{"compound": "Pt3Rh3Mo2", "space_group": "Pm", "method": "ML-DFT (r2SCAN)", "Pugh's ductility index (B/G)": 2.84}
{"compound": "Na3CeNp2S6", "space_group": "C2/m", "method": "ML-r2SCAN shifted to the HSE06 gap", "optical constant n at 589 nm": 2.53}